A fitted model's guesses for materials that may not exist (not simulated directly):

TaSb3O7(001) surface in P-1, No. 2 | ML-r²SCAN+rVV10 | E_surf: 0.37 J/m2